1. Ta2Sr5O10(0 2 1) slab in Cmc21: ML-r2SCAN E_vac − E_VBM 4.09 eV
2. La3AsO3(02-21) slab in R-3: ML-r2SCAN E_vac − E_VBM 3.18 eV
3. Rb2PbO2 in P-1, (011) surface: ML-r2SCAN+rVV10 E_vac − E_VBM 3.24 eV
4. Nb2Sr2O7(0 1 0) slab in P-1: ML-r2SCAN E_vac − E_VBM 6.91 eV
5. Gd2OSe2(0 0 1) slab in P4/nmm: ML-r2SCAN+D4 E_vac − E_VBM 6.07 eV
6. BiSbCl8(0 0 1) slab in P21/c: ML-r2SCAN E_vac − E_VBM 8.30 eV
7. K3NaAl4C4 in P41, (113) surface: ML-r2SCAN E_vac − E_VBM 2.00 eV
8. Bi4Sb2Se3(0001) slab in P-3m1: ML-r2SCAN E_vac − E_VBM 5.75 eV
9. CuYO2(0 1 0) slab in P21/m: ML-r2SCAN E_vac − E_VBM 4.29 eV
10. ordered SrSe0.5S0.5(1 0 1) slab in P4/mmm: ML-r2SCAN+rVV10 E_vac − E_VBM 4.71 eV
11. LaInAs2O8(0 0 1) slab in I-4: ML-r2SCAN E_vac − E_VBM 7.79 eV
12. PuY3Rb4O8(10-17) slab in R-3m: ML-r2SCAN E_vac − E_VBM 1.41 eV